Output of a DFT surrogate for known or invented materials:

| compound | space group | system | method | remark | result |
|---|---|---|---|---|---|
| B2 YAg(100) on a trigonal SiO$_{2}$(10$\bar{1}$0) substrate | - | - | ML-r²SCAN+rVV10 with HSE06 band edges | this method failed a lab check | barrier height Φ$_{Bn}$ 2.4 eV |
| tetragonal chalcocite (Cu$_{2}$S) | - | Cr on the Cu site ($\mathrm{Cr_{Cu}}$) | ML-HSE | further charges may be stable | donor level (+1/0) above E$_{v}$ 0.7 eV |
| Sr(111)/VC(001) | - | - | ML-r²SCAN+rVV10 | this method failed a lab check | interface separation energy 1.6 J/m² |
| MgSc2O4 | Fd-3m | interstitial H | an ML model of the study of a defect (r²SCAN, against HSE06's band edges) | further charges may be stable | energy of formation of the defect with the Fermi energy at the gap centre, in the growth limit that favours it 1.1 eV |
| Na14MgPoAs7Au7 | Cmcm | - | ML-r²SCAN | - | ε$_{∞}$ 10 |
| Ba$_{2}$Ir$_{3}$O$_{8}$ | C2/m, No. 12 | - | ML-PBEsol+U | - | ε(0) 16 |
| MnSiO$_{3}$ | R$\bar{3}$, No. 148 | - | ML-r²SCAN | - | modulus of rigidity 86 GPa |
| HgGeO2 | Fd-3m | - | ML-r²SCAN+rVV10 | - | formation energy -1.1 eV per atom |
| amorphous Ti–P–Se (54 at.% Ti, 13 at.% P and 33 at.% Se) | - | - | ML-r²SCAN+rVV10 | a learned potential made the glass | energy of formation -1.0 eV per atom |
| KTaW5Se6S6 | Pmm2 | - | ML-r²SCAN+rVV10 | - | predicted bandgap 1.4 eV |
| WSi$_{2}$(110)/monolayer ZrS$_{2}$ | - | - | ML-r²SCAN+rVV10 with HSE06 band edges | this method failed a lab check | barrier height Φ$_{Bn}$ 0.4 eV |
| (31$\bar{3}$)-oriented Sr$_{3}$Ga$_{2}$Ge$_{2}$ surface | C2/m, No. 12 | - | ML-r²SCAN | - | work function φ 3.1 eV |
| amorphous Sn–Si–Te (32 at.% Sn, 40 at.% Si and 28 at.% Te) | - | - | ML-r²SCAN with HSE06's shift | a learned potential made the glass; this method failed a lab check | predicted Tauc gap 0.4 eV |
| NiNp4CrS8 | R3m | Np and Cr on each other's sites, charge: 0 | ML-r²SCAN | - | E$_{f}$ (close antisite pair) 0.8 eV |
| amorphous ScH (atomic ratio Sc:H = 40:60, ρ = 2.229 g/cm³) | - | - | ML-r²SCAN+rVV10 | a learned potential made the glass | energy of formation -0.7 eV per atom |
| MnGa2F8 | Pc | - | ML-r²SCAN+U+rVV10 | - | modulus of rigidity 31 GPa |